{"compound": "CdS0.4375Se0.5625/InAs interface, (001) orientation, at the in-plane lattice constant of InP", "method": "ML-HSE06 with spin–orbit coupling", "remark": "this method failed a lab check", "band offset CBM(InAs) − CBM(CdS0.4375Se0.5625) [eV]": -0.20}